{"compound": "RbNaAl2Cd2F12", "space_group": "Imma", "system": "(110) surface, from the bulk band edges", "method": "ML-r²SCAN+U", "ionization potential [eV]": 8.58}
{"compound": "cubic Br3 Li2 Na1 O9", "space_group": "P213", "system": "T = 300 K", "method": "ML-r2SCAN meta-GGA", "lattice thermal conductivity κl in the absence of isotopic disorder [W/m·K]": 0.96}
{"compound": "Y3Sc3BiAs2P3", "space_group": "C2/m", "method": "ML-r2SCAN meta-GGA", "predicted band gap [eV]": 0.00}
{"compound": "glassy (TiO2)0.646(SiO2)0.296(Lu2O3)0.058", "method": "ML-r²SCAN+rVV10", "remark": "a learned potential made the glass", "formation energy [eV per atom]": -3.24}
{"compound": "cubic Ba4 P3", "space_group": "I-43d", "method": "ML-r2SCAN meta-GGA", "electrical resistivity at 300 K [μΩ·cm]": 224}
{"compound": "rhombohedral Cu1 Gd1 O2", "space_group": "R-3m", "method": "ML-r²SCANh", "ε_inf": 4.34}
{"compound": "hexagonal Bi3 Ga5 La2 O15", "space_group": "P63/mmc", "method": "ML-r²SCAN+D4", "remark": "without LO-TO splitting", "top zone-centre optical mode [cm⁻¹]": 790}
{"compound": "OsO2 on InAs(001)", "method": "ML-r²SCAN with HSE06 band edges", "remark": "this method failed a lab check", "electron injection barrier [eV]": -0.33}
{"compound": "Ga2MnO5", "space_group": "Cmcm", "method": "ML-r²SCAN+U", "remark": "without LO-TO splitting", "top zone-centre optical mode [cm⁻¹]": 801}
{"compound": "HoCu2In", "space_group": "Fm-3m", "system": "Cu and Ho on each other's sites, charge: 0", "method": "ML-r2SCAN meta-GGA", "defect formation energy E_form of a closely spaced antisite pair [eV]": 2.31}
{"compound": "film of cubic LaSe(100) on cubic antiperovskite K3AuO(110)", "method": "ML-r²SCAN+rVV10 with HSE06 band edges", "remark": "this method failed a lab check", "electron injection barrier [eV]": -0.11}
{"compound": "rhombohedral Co1 Fe1 N2", "space_group": "R3m", "method": "ML-r2SCAN meta-GGA", "Drude plasma frequency [eV]": 2.79}